Machine-learning estimates, not calculations

P6/mmm BaAg5(0001)/P6/mmm NdGa2(10-11) by ML-predicted r²SCAN+rVV10 -> work of separation 1.8 J/m²
C2/m cobalt monogermanide (110)/Pbcn dimolybdenum carbide (101) by ML-predicted r²SCAN+rVV10 -> work of separation 4.2 J/m²
P2_1/c molybdenum dioxide (010)/R-3m Bi3Se4(0001) by ML-predicted r²SCAN+rVV10 -> work of separation 0.3 J/m²
Cmcm Pd3Te2(021)/P4/mmm iron platinum (001) by ML-predicted r²SCAN+rVV10 -> work of separation 3.3 J/m²
Pnma molybdenum trioxide (100)/Pnnm ruthenium diarsenide (010) by ML-predicted r²SCAN+rVV10 -> work of separation 0.9 J/m²
Fm-3m lanthanum dihydride (111)/Im-3m chromium(100) by ML-predicted r²SCAN+rVV10 -> work of separation 1.4 J/m²
P6_3/mcm pentatitanium trisilicide (0001)/P6_3/mmc titanium(10-10) by ML-predicted r²SCAN+rVV10 -> work of separation 4.2 J/m²
P6_3/mmc magnesium(0001)/R-3 magnesium titanate (0001) by ML-predicted r²SCAN+rVV10 (remark: this method failed a lab check: work of separation) -> work of separation 0.9 J/m²
Fm-3m ErSb(100) on Pnma MoGe2(001) by ML-predicted r²SCAN+rVV10 -> work of separation 1.8 J/m²
La(111) on Mo2N(001) (anti-anatase structure) by ML-predicted r²SCAN+rVV10 (remark: this method has passed no lab check, and failed one on pairs that react) -> work of separation 2.7 J/m²
Fd-3m MgCu2(111)/P6_3/mmc rhenium(10-11) by ML-predicted r²SCAN+rVV10 -> work of separation 4.1 J/m²
C2/m aluminum niobate (001)/Pnnm ruthenium diphosphide (101) by ML-predicted r²SCAN+rVV10 -> work of separation 0.7 J/m²
Fd-3m SrPd2(111) on P63/mmc Ta3AlC2(0001) by ML-predicted r²SCAN+rVV10 -> work of separation 2.7 J/m²
P4_2/mnm iridium oxide (101)/P4_2/mnm chromium dioxide (100) by ML-predicted r²SCAN+rVV10 -> work of separation 1.7 J/m²
P63/mmc WS2(0001) on Pnma YScO3(100) by ML-predicted r²SCAN+rVV10 -> work of separation 0.4 J/m²
I4_1md niobium arsenide (001)/Cmcm dysprosium chloride (010) by ML-predicted r²SCAN+rVV10 (remark: this method failed a lab check: work of separation) -> work of separation 1.1 J/m²